Approximate values from a learned model for materials that may not exist (not calculations).

Task: estimate the ML-r²SCAN+rVV10 result for Ti₂N(110) (anti-rutile type) with a Pt(111) overlayer (remark: this method failed a lab check).
Answer: ideal work of separation 4.8 J m⁻²

Q: What does ML-r²SCAN+rVV10 give for RuAl(110) on Ga2O3(01−12) (corundum structure) (remark: this method failed a lab check)?
A: The ideal work of separation is 1.9 J m⁻².

Q: What does ML-r²SCAN+rVV10 give for Ti-terminated Ti₂SC(0001) (211 MAX type) with a Pt(001) overlayer (remark: this method failed a lab check)?
A: The ideal work of separation is 6.1 J m⁻².

Task: estimate the ML-r²SCAN+rVV10 result for LaScO₃(010) (orthorhombic perovskite type) with an Y(0001) overlayer (remark: this method failed a lab check).
Answer: ideal work of separation 2.4 J m⁻²

Q: What does ML-r²SCAN+rVV10 give for Mo₂N(101) (anti-anatase type) with a Cd(0001) overlayer (remark: this method failed a lab check)?
A: The ideal work of separation is 1.8 J m⁻².

Task: estimate the ML-r²SCAN+rVV10 result for SrO(110) (rock salt type) with a Cr(110) overlayer (remark: this method failed a lab check).
Answer: ideal work of separation 1.8 J m⁻²

Q: What does ML-r²SCAN+rVV10 give for Cu(111) on TiSi2(010) (C49 structure) (remark: this method failed a lab check)?
A: The ideal work of separation is 3.0 J m⁻².

Q: What does ML-r²SCAN+rVV10 give for Si-terminated V₃Si(111) (A15 type) with a Cu₃Au(111) overlayer (remark: this method failed a lab check)?
A: The ideal work of separation is 3.2 J m⁻².

Task: estimate the ML-r²SCAN+rVV10 result for LaInO₃(100) (orthorhombic perovskite type) with a Rh(001) overlayer (remark: this method failed a lab check).
Answer: ideal work of separation 2.1 J m⁻²

Task: estimate the ML-r²SCAN+rVV10 result for Sn(100) on LiTaO3(11−20) (lithium niobate structure) (remark: this method failed a lab check).
Answer: ideal work of separation 0.5 J m⁻²

Task: estimate the ML-r²SCAN+rVV10 result for Pd₂Si(0001) (Fe2P type) with a Pt(111) overlayer (remark: this method failed a lab check).
Answer: ideal work of separation 3.5 J m⁻²

Task: estimate the ML-r²SCAN+rVV10 result for LiAlO₂(100) (γ-LiAlO2 type) with a CuZn(110) overlayer (remark: this method failed a lab check).
Answer: ideal work of separation 0.4 J m⁻²